Estimated by a model fitted to DFT

monoclinic HfO2, complex of beryllium at a hafnium site and nitrogen at an oxygen site; ML-estimated HSE06; neutral binding energy 3.31 eV
alpha-Al2O3, Mg-on-Al substitution immediately neighbouring a single Nb atom replacing Al; ML-predicted HSE06; binding energy with pair and constituents neutral 4.94 eV
beta-Ga2O3, Y-on-Ga substitution immediately neighbouring Fe at a site normally held by Ga; ML-estimated HSE06; binding energy for Fe_Ga(+1) + Y_Ga(0) → Fe_Ga–Y_Ga(+1) 0.19 eV
HfZrO4 (Pc), complex of In substituting for Zr and a missing Hf atom, an ordered alloy; estimated HSE06 (remark: shallow levels aren't counted); charge transition level (-3/-5) below the conduction band minimum 3.42 eV
rhombohedral LaAlO3 (R-3c), substitutional Sc on the Al site and substitutional Ta on the Al site side by side; surrogate HSE06; stabilization energy of the pair in Sc_Al(0) + Ta_Al(0) → Sc_Al–Ta_Al(0) 0.21 eV
α-Ge, Be on the Ge site next to substitutional Pt on the Ge sublattice; ML-predicted HSE06; neutral complex dissociation energy 0.8 eV
rutile SnO2 (P42/mnm), nearest-neighbor pair of a Mg_Sn substitution and Mg in place of one Sn atom; surrogate HSE06; equilibrium binding energy at mid-gap 0.61 eV
C (Fd-3m), oxygen atom occupying a carbon site next to ruthenium replacing a carbon atom; ML-estimated HSE06; reaction energy gain for O_C(-1) + Ru_C(-1) → O_C–Ru_C(-2) 4.91 eV
zinc-blende GaP (F-43m), complex of Sn at a Ga site and interstitial Na; surrogate HSE06; binding energy, neutral complex from neutral partners -0.01 eV
silicon, extra Fe atom between lattice sites directly beside one As atom in place of a host Si atom; estimated HSE06; binding energy for As_Si(+1) + Fe_i(+1) → As_Si–Fe_i(+2) -0.45 eV
anatase TiO2, F_O-K_Ti pair; estimated HSE06 (remark: shallow levels aren't counted); thermodynamic +2/+1 level above the valence band 1.02 eV
GaSb, +1 state of interstitially diffusing Mn, zinc-blende; ML-r2SCAN; migration energy 0.41 eV
4H-SiC, substitutional P on the Si site next to the Sn_C substitutional defect; surrogate HSE06 (remark: shallow levels aren't counted); +2/+1 ionization level above the VBM 0.15 eV
bixbyite Y2O3, nearest-neighbour pair of one Y atom in place of a host O atom and the In_Y substitutional defect; ML-predicted HSE06 (remark: shallow levels aren't counted); ε(0/-1) above the valence band maximum 4.09 eV
B1 MgO, Br on O's site next to Sr on Mg's site; ML-estimated HSE06; binding energy, neutral complex from neutral partners 0.24 eV
wurtzite BeO, complex of S replacing an O atom and a C interstitial; estimated HSE06 (remark: shallow levels aren't counted); location of ε(+1/0) above the valence band edge 4.41 eV